Rough figures, taken from calculations and perturbed at random

bulk 2H-MoS2, N_S-V_Mo pair / approximate HSE06 (remark: the host may rearrange around N_S–v_Mo(-2); N_S–v_Mo can rearrange into a lower defect) / binding energy associated with N_S(-1) + v_Mo(-1) → N_S–v_Mo(-2) 0.07 eV
c-Si, nearest-neighbour configuration of Ge substituting for Si and Sn occupying one Si site / approximate HSE06 / binding energy for E_F pinned at mid-gap -0.04 eV
monoclinic ZrO2 (P21/c), interstitial H atom adjacent to the Y_Zr substitutional defect / approximate HSE06 / complex binding energy for total charge 0 0.45 eV
beta-Si3N4 (P63/m), Al_Si-Ti_Si complex / approximate HSE06 / neutral binding energy -0.11 eV
Hf0.5Zr0.5O2 in hafnia's polar orthorhombic form, with Hf and Zr in alternate (001) planes, lanthanum at a zirconium site paired with a strontium atom occupying a hafnium site / approximate HSE06 / binding energy (positive if they attract) (La_Zr(-1) + Sr_Hf(0) → La_Zr–Sr_Hf(-1)) 0.31 eV
α-Al2O3, fluorine in place of one oxygen atom next to hafnium on the aluminum site / approximate HSE06 / reaction energy gain for F_O(+1) + Hf_Al(-1) → F_O–Hf_Al(0) 1.45 eV
wurtzite AlN (P63mc), Hf on Al's site next to Si on Al's site / approximate HSE06 (remark: the host may rearrange around Hf_Al–Si_Al(-2)) / binding energy at E_F = the conduction band's bottom 1.33 eV
bixbyite Sc2O3, V_O-V_O complex / approximate HSE06 / association energy for v_O(+2) + v_O(+2) → v_O–v_O(+4) -0.9 eV
monoclinic HfO2, substitutional Sn on the Hf sublattice beside In on the Hf site / approximate HSE06 / binding energy (positive if they attract) (In_Hf(0) + Sn_Hf(0) → In_Hf–Sn_Hf(0)) -0.49 eV
β-Ga2O3, Sn on Ga's site next to Ti on Ga's site / approximate HSE06 / binding energy (positive if they attract) (Sn_Ga(+1) + Ti_Ga(+1) → Sn_Ga–Ti_Ga(+2)) -0.06 eV
C (Fd-3m), first-neighbour pair formed by one C atom in an interstitial position and one Mg atom in place of a host C atom / approximate HSE06 / stabilization energy of the pair in Mg_C(-2) + C_i(0) → Mg_C–C_i(-2) 3.06 eV
MgO (Fm-3m), one Sc atom in place of a host Mg atom directly beside one Sc atom in place of a host Mg atom / approximate HSE06 / complex binding energy for total charge 0 0.99 eV
h-BN, C_N-Si_B complex / approximate HSE06 (remark: C_N–Si_B(-2) may not be converged) / complex binding energy, C_N(-1) + Si_B(-1) → C_N–Si_B(-2) -0.29 eV
rutile GeO2 (P42/mnm), vacancy of Ge next to interstitial H / approximate HSE06 (remark: v_Ge–H_i can rearrange into a lower defect; v_Ge can rearrange into a lower defect) / equilibrium binding energy at mid-gap 3.27 eV
wurtzite GaN, O_N substitution beside a Ge_Ga substitution / approximate HSE06 / neutral-state association energy -0.22 eV
bixbyite In2O3, complex of one N atom in place of a host O atom and an extra F atom between lattice sites at nearest-neighbour separation / approximate HSE06 (remark: N_O–F_i(+4) can rearrange into a lower defect; N_O–F_i(+4) may not be converged; N_O–F_i can rearrange into a lower defect; F_i can rearrange into a lower defect) / charge-conserving binding energy for N_O(+4) + F_i(0) → N_O–F_i(+4) 1.13 eV